ML estimates for known or invented materials (not simulated directly):

Ta6RhSn (space group R3m) / ML-DFT-r2SCAN / bulk modulus: 210 GPa